In<sub>3</sub>As<sub>2</sub>P [Imm2, No. 44]
functional: ML-r2SCAN+rVV10
hole mass: 0.41 mₑ

Ta in Ni at 800 K
functional: ML-r²SCAN
free energy of grain boundary segregation: -0.50 eV

CoSi on InGaP2(110)
functional: ML-r²SCAN
interface energy E<sub>int</sub>: 1.70 J/m^2

potassium(110) deposited on S-terminated Ti<sub>2</sub>SC(0001) (211 MAX structure)
functional: ML-r2SCAN+rVV10
remark: this method failed a lab check
separation work: 1.39 J/m^2

ScNb2AlC4N8 [R3m]
functional: ML-HSE06
predicted energy gap: 0.96 eV

ZrIr [Pmma, No. 51], (1 0 1) slab
functional: ML-r²SCAN
work function φ: 3.58 eV

CaCu2SnGeTe4 [P3]
functional: ML-r2SCAN and r2SCAN+rVV10
high-frequency dielectric constant: 19.0

monoclinic cesium lanthanum uranium sulfide (Cs₃La₂US₆) [C2/m]
functional: ML-r2SCAN+rVV10, without spin-orbit coupling, over all directions
electron effective mass m*: 0.55 mₑ